# Properties predicted by machine learning for materials that may not exist

compound, theory, work function difference (film minus the substrate) [eV]
Mn2Au(110)/WC(11-20) interface, ML-r2SCAN+rVV10, -0.17
TbAs(100)/PdCu3(111) interface, ML-r2SCAN+rVV10, -0.95